Surrogate-model predictions

{"formula": "CrB4 (101) on an Ac (100) substrate", "xc": "estimated r²SCAN+rVV10", "work of separation [J/m²]": 2.95}
{"formula": "Fm-3m Au(100) on Fd-3m ZrMo2(111)", "xc": "estimated r²SCAN+rVV10", "work of separation [J/m²]": 4.06}
{"formula": "Fm-3m Al(110) on Fm-3m MnS(100)", "xc": "estimated r²SCAN+rVV10", "remark": "this method failed a lab check: work of separation", "work of separation [J/m²]": 0.85}
{"formula": "Ir(111) on BaO(110) (rock salt structure)", "xc": "estimated r²SCAN+rVV10", "remark": "this method failed a lab check: a work of adhesion's change between two substrates", "work of separation [J/m²]": 1.21}
{"formula": "Ti2O3 (11-20) on a HfN (100) substrate", "xc": "estimated r²SCAN+rVV10", "work of separation [J/m²]": 1.79}
{"formula": "NbO (110) on a CaCl2 (110) substrate", "xc": "estimated r²SCAN+rVV10", "remark": "this method failed a lab check: work of separation", "work of separation [J/m²]": 0.92}
{"formula": "TiAl3 (112) on a BiTi8O7 (010) substrate", "xc": "estimated r²SCAN+rVV10", "work of separation [J/m²]": 1.87}
{"formula": "Pm-3m ZrRh3(110) on Pm-3m BaMoO3(100)", "xc": "estimated r²SCAN+rVV10", "work of separation [J/m²]": 2.82}
{"formula": "Fe (111) on a HoHg (111) substrate", "xc": "estimated r²SCAN+rVV10", "work of separation [J/m²]": 3.07}
{"formula": "V (100) on a Hf2Si (211) substrate", "xc": "estimated r²SCAN+rVV10", "work of separation [J/m²]": 4.01}
{"formula": "Hf (0001) on a CdTe (111)B substrate", "xc": "estimated r²SCAN+rVV10", "remark": "this method failed a lab check: work of separation", "work of separation [J/m²]": 2.22}
{"formula": "Cu2SiS3 (010) on a KCl (110) substrate", "xc": "estimated r²SCAN+rVV10", "work of separation [J/m²]": 0.36}
{"formula": "P63mc Ru7B3(11-20) on R-3c LaAlO3(11-20)", "xc": "estimated r²SCAN+rVV10", "remark": "this method failed a lab check: work of separation", "work of separation [J/m²]": 1.73}
{"formula": "R-3m HgIn(01-12) on R-3 Ba2BiSbO6(11-20)", "xc": "estimated r²SCAN+rVV10", "remark": "this method failed a lab check: work of separation", "work of separation [J/m²]": 0.92}
{"formula": "MgB2 (0001) on a TiO2 (101) [P4_2/mnm] substrate", "xc": "estimated r²SCAN+rVV10", "remark": "this method failed a lab check: work of separation", "work of separation [J/m²]": 2.27}
{"formula": "YCu5 (0001) on a KN3 (001) substrate", "xc": "estimated r²SCAN+rVV10", "remark": "this method failed a lab check: work of separation", "work of separation [J/m²]": 0.59}
{"formula": "P63/mmc Cd(0001) on Fm-3m SnF3(100)", "xc": "estimated r²SCAN+rVV10", "remark": "this method failed a lab check: work of separation", "work of separation [J/m²]": 0.3}
{"formula": "Pm-3m CuAu3(111) on Fm-3m Ir(111)", "xc": "estimated r²SCAN+rVV10", "work of separation [J/m²]": 3.31}
{"formula": "Cmcm ScGe(010) on Pnma PtSi(101)", "xc": "estimated r²SCAN+rVV10", "work of separation [J/m²]": 2.85}
{"formula": "P63/mmc Ti2GaN(0001) on P-3m1 PtTe2(0001)", "xc": "estimated r²SCAN+rVV10", "work of separation [J/m²]": 2.44}
{"formula": "TmTl (110) on a Pd2B (010) substrate", "xc": "estimated r²SCAN+rVV10", "work of separation [J/m²]": 2.83}
{"formula": "CoAl(110) on AlF3(11−20) (rhombohedral trifluoride structure)", "xc": "estimated r²SCAN+rVV10", "remark": "this method failed a lab check: a work of adhesion's change between two substrates", "work of separation [J/m²]": 0.46}
{"formula": "Li(110) on SiC(110) (zinc blende structure)", "xc": "estimated r²SCAN+rVV10", "remark": "this method failed its lab check", "work of separation [J/m²]": 2.27}
{"formula": "Pd16S7 (110) on a Cs (110) substrate", "xc": "estimated r²SCAN+rVV10", "work of separation [J/m²]": 1.32}